Estimates, from a fitted model

# ML-estimated energy gap [electron-volts]; ML-estimated bulk modulus [gigapascals]; ML-estimated Debye temperature [kelvin]; ML-estimated melting point [K]; ML-estimated average volume per atom [Å³ per atom]
PtSeO3: 2.63 37.8 217 860 14.75
CoBiS: 0.14 100 289 1141 18.26
ZnLiAsO3: 4.04 51 359 999 13.09
ErNaH2S2O9: 7.32 48.0 373 886 11.77
Lu0.45KPd2Ho2.55O8F2: 2.10 115 353 1706 13.40
V2GdSbO8: 2.12 110 405 1602 13.00
Rb0.01Ni0.99O: 3.83 186 592 2214 9.18
MgH4(IO)2: 5.14 17.1 193 573 17.56
RhPS3: 1.74 27.1 238 942 20.3
AlKTe2O6: 4.29 43.1 311 1136 15.32
Tl1.8O0.05S0.95: 1.06 18.3 101 705 28.5
rubidium iron titanium sulfide (Rb2Fe2TiS4): 1.11 29.1 236 1360 23.5
Sr9Ba3SiS14: 3.44 51 274 1867 27.3
PtSe0.05S0.95: 1.04 133 235 1537 18.28
Cs2Se: 3.26 13.8 114 919 44.1
Cd0.61Hg0.39Te (F-43m): 0.54 39.8 146 1111 33.7
potassium lead iodide (K4PbI6): 3.23 11.3 117 772 42.7
Sr0.9Ba0.1CdSiS4 (Ama2): 3.60 43.3 265 1361 23.8
PdSe1.9O0.1: 0.67 42.6 199 947 21.1
Cu1.78Ag0.22ZnSnSe4: 1.00 60 242 1092 23.3
Si0.95Sn0.05: 0.96 90 560 1431 20.8
BaLi0.99CsNa0.01P2O7: 6.88 38.4 306 1265 15.76
CaAl2Se1.6S2.4: 4.17 43.6 312 1395 23.2
Nb7Co3O19: 2.29 171 492 1777 11.32